Machine-learning estimates, not calculations

crystal, functional, work of separation [J/m²]
monoclinic strontium dialuminate (100)/tetragonal germanium dioxide (100) junction, estimated r²SCAN+rVV10, 0.47
hcp osmium(101̄0)/rutile iridium oxide (100) junction, estimated r²SCAN+rVV10, 3.46